Machine-learning estimates, not calculations

| Crystal | Functional | Ideal work of separation [J/m²] |
|---|---|---|
| tetragonal TaNi₂(110) grown on cubic YRh₂(111) | ML-r²SCAN+rVV10 | 3.53 |
| R-3m KErS2(10-14) on F-43m AlP(110) | ML-r²SCAN+rVV10 | 0.7 |
| trigonal Mg₃Sb₂(0001) grown on rhombohedral Ba₂NF(101̄4) | ML-r²SCAN+rVV10 | 1.25 |
| rhombohedral MgPSe₃(0001) grown on hexagonal InN(112̄0) | ML-r²SCAN+rVV10 | 0.38 |